Estimates for ideal, clean interfaces

formula & method & remark & ideal work of separation [J/m²] \\
\hline
RuAl (110) coating on tugarinovite-type WO2 (111) & surrogate r2SCAN+rVV10 & this method has passed no lab check, and failed one on pairs that react & 2.29 \\
Im-3m Ta (110)/Pm-3m K3OI (110) interface & surrogate r2SCAN+rVV10 & this method failed a lab check: work of separation & 0.33 \\
P-3m1 Ni2In3 (01-11)/Pmmn TaNi3 (100) interface & surrogate r2SCAN+rVV10 & - & 2.98 \\
I4/mmm TiH2(101) on Fd-3m LaRu2(100) & surrogate r2SCAN+rVV10 & - & 2.77 \\
I-4 Zr3Te (101)/Fm-3m LiF (100) interface & surrogate r2SCAN+rVV10 & this method failed a lab check: work of separation & 0.43 \\
Fm-3m Pd (110)/P213 PdGa (110) interface & surrogate r2SCAN+rVV10 & - & 4.22 \\
Fddd Ag2SO4 (001)/Pnna SnWO4 (010) interface & surrogate r2SCAN+rVV10 & - & 0.63 \\
P-4m2 InGaAs2(100) [zincblende (110)] on P42/mmc PtS(101) & surrogate r2SCAN+rVV10 & - & 1.17 \\
P63/mmc Ru (10-10)/I4/mmm Dy2O2Te (101) interface & surrogate r2SCAN+rVV10 & this method failed a lab check: work of separation & 1.81 \\
P4/mmm MnPt (101)/P4/mmm BaNb4O6 (001) interface & surrogate r2SCAN+rVV10 & - & 1.7 \\
C2/m Ga2O3 (100)/F-43m ScAuSn (110) interface & surrogate r2SCAN+rVV10 & - & 0.93 \\
TiAl (101) coating on molybdite-type MoO3 (100) & surrogate r2SCAN+rVV10 & this method failed a lab check: a work of adhesion's change between two substrates & 3.36 \\
Fd-3m YNi2 (111)/P4/mmm MnAl (201) interface & surrogate r2SCAN+rVV10 & - & 3.18 \\
Pnnm CuSe2 (010)/I4/mmm TiGa3 (101) interface & surrogate r2SCAN+rVV10 & - & 1.96 \\
Cmcm VB (010)/Pm-3m ErMg (110) interface & surrogate r2SCAN+rVV10 & - & 3.5 \\
Fm-3m Al (110)/P-3m1 Rb2PtC2 (10-10) interface & surrogate r2SCAN+rVV10 & this method failed a lab check: work of separation & 0.34 \\
P63/mmc Lu (10-11)/P63/mmc AlTi4N3 (0001) interface & surrogate r2SCAN+rVV10 & - & 3.41 \\
Pm-3m CoAl(100) on Pa-3 RuTe2(100) & surrogate r2SCAN+rVV10 & this method failed a lab check: work of separation & 2.99 \\
Fd-3m PrMg2 (100)/Fm-3m YSe (100) interface & surrogate r2SCAN+rVV10 & - & 1.12 \\
Fm-3m PtSn2 (110)/Cmcm ScGe (010) interface & surrogate r2SCAN+rVV10 & - & 1.6 \\
Pm-3m VRh3 (111)/P4/nmm BiOCl (001) interface & surrogate r2SCAN+rVV10 & this method failed a lab check: work of separation & 0.75 \\
P4/mbm Hf3Ge2(100) on R-3c Ni3C(11-23) & surrogate r2SCAN+rVV10 & - & 4.41 \\
Pm-3m SrMg (100)/P63/mmc Tc (0001) interface & surrogate r2SCAN+rVV10 & - & 2.43 \\
Fm-3m Pt(110) on P63/mmc TaS2(0001) & surrogate r2SCAN+rVV10 & - & 2.16 \\